Approximate values from a learned model for materials that may not exist

Br(Si4O4)F·2H2O (P21/c); ML-r²SCAN+U+rVV10; hole mass: 6.5 m_e
Ti3Bi on amorphous Al2O3; ML-r²SCAN (remark: a learned potential made the glass; this method failed a lab check); effective work function: 3.79 eV
non-crystalline Si46Zr36B13C5; ML-r²SCAN (remark: a learned potential made the glass); density: 5.04 g/cm³
CrMnNbTe4 (No. 8); ML-r²SCAN; shear modulus: 26.9 GPa
Au4Ti (No. 87), (103) facet; ML-r²SCAN; surface energy: 1.32 J/m²
Ca2ZrTiN4 (P2/m), N vacancy; ML-DD-RSH-CAM (remark: further charges may be stable); transition level above valence band (+1/0): 1.26 eV
ML InSe/Td-MoTe2 interface; ML-r²SCAN+rVV10; unrelaxed work of separation: 0.23 J/m²
FS2SbSr (No. 129); ML-r²SCAN+rVV10; estimated band gap: 0.19 eV